Estimated by a model fitted to DFT

Compound & Symmetry & System & Method & Remark & Result \\
\hline
baddeleyite-type hafnium oxide & - & iron–barium defect pair (FeHf–BaHf) & ML-HSE06 & shallow levels aren't counted & (+1/0) level relative to the valence band maximum 0.57 eV \\
CuAu-I ordered In₀.₅Ga₀.₅As & P-4m2 & defect pair of Br substituting for As and Ge substituting for Ga, long-range-ordered alloy & ML-HSE06 & shallow levels aren't counted & (+3/+1) level relative to the valence band maximum 0.29 eV \\
4H-silicon carbide & - & potassium–silver defect pair (K$_{i}$–Ag$_{C}$) & ML-estimated HSE06 & shallow levels aren't counted & (0/-1) level's depth below the conduction band minimum 1.41 eV \\
beta-gallium oxide & - & bromine–beryllium defect pair (BrO–BeGa) & estimated HSE06 & - & binding energy of the complex (E$_{F}$ at midgap, positive = bound) 1.35 eV \\